Machine-learning estimates, not calculations

* 4H-SiC (P63mc), complex of Pt in place of one Si atom and a vacant C site: ML-HSE06 pair binding energy (Pt_Si(0) + v_C(+2) → Pt_Si–v_C(+2)) 1.95 eV
* α-Al2O3 (R-3c), extra H atom between lattice sites and a single Re atom replacing Al on neighbouring sites: ML-HSE06 binding energy (positive if they attract) (Re_Al(+1) + H_i(+1) → Re_Al–H_i(+2)) -0.25 eV
* m-HfO2, complex of P substituting for O and an O_i interstitial: estimated HSE06 pair binding energy at total charge +3 4.92 eV